Estimates only: a machine-learned model predicted what each named method would give, and no value below is a calculation or measurement. Some random noise has been added.

If surrogate r2SCAN meta-GGA is used for the interface between Au(111) and rock salt-type NbN(001) containing 7.5e14 zirconium atoms per square centimetre (remark: not checked against measurements), the resulting work of separation after relaxation is about 2.2 J m-2.
The surrogate r2SCAN meta-GGA result for the impurity-modified work of separation of the Ag(111)-on-Ti-terminated 211 MAX-type Ti2SC(0001) interface carrying 3.2 atoms/nm² of carbon (remark: not checked against measurements) is 2.1 J m-2.
Density functional theory with surrogate r2SCAN+rVV10 puts the work of separation (relaxed, with the impurity staying on whichever surface gives the lower energy) for Ni(111) on spinel-type ZnAl2O4(001) with chlorine at 0.40 monolayer coverage where the two meet (remark: this method failed a lab check: a work of adhesion's change between two substrates) at 0.50 J m-2.
For Sb(0001)/C40-type TaSi2(10-11) with a sheet density of 3.4e14 sulfur atoms per cm² between film and substrate (remark: not checked against measurements), surrogate r2SCAN meta-GGA gives the interfacial work of separation as 0.1 J m-2.
According to surrogate r2SCAN+rVV10, the impurity-modified work of separation for the TiAl(101)/Ti-terminated 211 MAX-type Ti2SnC(0001) stack with titanium at 0.95 monolayer coverage between the layers (remark: this method has passed no lab check, and failed one on pairs that react) equals 4.17 J m-2.
Applied to Co(0001) bonded to N-terminated δ-MoN-type MoN(11-20) with 11.6 atoms of chlorine per square nanometre in between (remark: this method has passed no lab check, and failed one on pairs that react), surrogate r2SCAN+rVV10 gives the relaxed work of separation as 0.81 J m-2.
Based on surrogate r2SCAN meta-GGA, the film-substrate work of separation (including relaxation, with the impurity remaining on the surface where it is more stable) for Ag(001) deposited over 3.1 carbon atoms per square nanometre on ζ-Fe2N-type W2C(111) (remark: not checked against measurements) is estimated at 1.7 J m-2.
The predicted relaxed work of adhesion for Cu(111) deposited over 1.3e15 atoms/cm² of zirconium on Nb-terminated aluminium diboride-type NbB2(0001) (remark: this method has passed no lab check, and failed one on pairs that react), using surrogate r2SCAN+rVV10, is 3.2 J m-2.
Within the surrogate r2SCAN+rVV10 approximation, the relaxed film-substrate work of separation for a film of Ni(111) on Al2O3(100) (β-gallia type) with carbon at an areal density of 10.2 nm^-2 at the interface (remark: this method failed a lab check: a work of adhesion's change between two substrates) takes the value 0.44 J m-2.
Within the surrogate r2SCAN meta-GGA approximation, the relaxed work of adhesion for the Pb(001)/tugarinovite-type WO2(111) stack with sulfur impurities at 7.3e14 cm⁻² between the layers (remark: not checked against measurements) takes the value 1.1 J m-2.
This section concerns O-terminated delafossite-type PtCoO2(0001) coated with Rh(111), with a sheet density of 1.0e15 nitrogen atoms per cm² at the boundary (remark: not checked against measurements), whose relaxed work of separation (cost per unit area of detaching the film, with the impurity on the more favourable face) in surrogate r2SCAN meta-GGA is about 0.28 J m-2.
Entry for the Cu(001)/WC-terminated ζ-Fe2N-type W2C(110) stack with chlorine at 11.3 atoms per nm² between the layers (remark: this method has passed no lab check, and failed one on pairs that react): surrogate r2SCAN+rVV10 separation energy per unit area (after relaxation, impurity kept on the side that minimizes the energy) = about 1.7 J m-2.
In this work, the relaxed work of separation for the Cr(110)/rock salt-type ZrN(110) interface with 13.5 atoms of boron per square nanometre (remark: this method has passed no lab check, and failed one on pairs that react) at the surrogate r2SCAN+rVV10 level is 4.3 J m-2.
If surrogate r2SCAN meta-GGA is used for the Os(0001)/ZrO2-terminated cubic perovskite-type BaZrO3(001) boundary decorated with chlorine at a coverage of 3/4 ML (remark: not checked against measurements), the resulting work of separation after relaxation is 0.4 J m-2.
